Rough figures, taken from calculations and perturbed at random

zircon-type ZrSiO4, H diffusing interstitially, q = +1 by approximate r2SCAN → migration barrier along [0 0 1] 0.8 eV